Estimates, from a fitted model

# ML-estimated bandgap [eV]; ML-estimated average atomic volume [Å³ per atom]; ML-estimated bulk modulus [gigapascals]; ML-estimated Young's modulus [gigapascals]; ML-estimated shear modulus [gigapascals]
Nb₀.₃₃W₀.₆₇Cu₃Se₄, 1.78 22.0 39.0 52 20.7
Zn₀.₉₆Sr₀.₀₄S₂, 2.67 18.23 79 91 34.8
Al₁.₈Ag₂Bi₂Au₀.₂S₃Cl₈, 2.01 25.8 24.0 23.7 9.2
Ba0.017Mg0.153ZrSe2, 1.04 24.8 52 64 25.3
Cs4 Hg2 Sb2 Se7, 2.08 36.0 14.9 19.0 7.3
Fe1 Na1 O6 S2, 3.30 12.80 43.5 60 24.3
As1 Cu1 K2 S4 [Fddd], 2.02 25.5 24.2 28.3 11.1
Cr2 Mn1 Te4 [Fd3̄m], 0.51 25.4 46.2 58 23.1
Cd1 Si1, 0.70 20.3 65 72 27.3
dithallium trisulfide, 1.67 25.8 23.9 26.1 10.0
WO₂.₇F₀.₃, 3.31 12.92 124 170 68
Sn₀.₅₅Al₀.₄₅O₂ [P4₂/mnm], 4.60 10.41 226 313 121
K2 S4 W1, 2.51 28.1 15.9 17.9 7.1
Na₀.₈₅Li₀.₁₅V₂O₅, 0.99 12.30 59 81 31.3
Cl6 Li1 Na2 Sc1, 5.41 23.0 22.1 30.1 11.8
Na1 P3 Sn3, 1.42 25.2 34.2 47.6 19.1